A fitted model's guesses for known or invented materials:

## Ti4AlN3 (P63/mmc)
ML-r²SCAN results
shear modulus: 163 GPa

## TiPt₃/zinc sulfide (001)
ML-r²SCAN results
interface energy: 1.20 J/m²

## amorphous In₂O₃/Ga₂O₃-doped SnO₂ (15.3 mol% In₂O₃ and 2.4 mol% Ga₂O₃)
ML-r²SCAN results
remark: a learned potential made the glass
static dielectric constant: 15.0

## Cu(111) on ZnTiO3(0001) (ilmenite structure)
ML-r2SCAN+rVV10 results
remark: this method failed a lab check
work of separation: 1.09 J/m²